| formula | space group | method | minimum lattice thermal conductivity [W/(m K)] |
|---|---|---|---|
| AgB₃As₂Se₂ | P6₃/m | ML-DFT-r2SCAN | 0.813 |